Surrogate-model predictions

1. orthorhombic Fe3Al2Si4(001)/anti-ThCr2Si2-type La2BiO2(103) stack: surrogate r²SCAN+rVV10 ideal work of separation 1.65 J/m2
2. R-3m Bi3Se4(0001) on I-42m Cu2CdSnTe4(101): surrogate r²SCAN+rVV10 (remark: this method failed a lab check: work of separation) ideal work of separation 0.37 J/m2
3. I-43d Sc4C3(100) on F-43m BeSe(100): surrogate r²SCAN+rVV10 ideal work of separation 2.41 J/m2
4. cubic LaZn(110)/tetragonal NbP(001) stack: surrogate r²SCAN+rVV10 ideal work of separation 3.15 J/m2
5. Sc(0001) on TiAl-ended Ti3AlC(111) (antiperovskite structure): surrogate r²SCAN+rVV10 (remark: this method has passed no lab check, and failed one on pairs that react) ideal work of separation 3.31 J/m2
6. tetragonal Hf2Si(001)/cubic HfPdSn(100) stack: surrogate r²SCAN+rVV10 (remark: this method failed a lab check: work of separation) ideal work of separation 3.28 J/m2
7. Ni(001) on Si3N4(0001) (β-silicon nitride structure): surrogate r²SCAN+rVV10 (remark: this method failed its lab check) ideal work of separation 2.85 J/m2
8. fcc Rh(111)/cubic PtAl(111) stack: surrogate r²SCAN+rVV10 ideal work of separation 4.16 J/m2